A fitted model's guesses for real and hypothetical materials.

Task: estimate the ML-DFT (r2SCAN) result for La3Pd4Ge2B2 (Immm).
Answer: bare intraband plasma frequency ħω_p 3.0 eV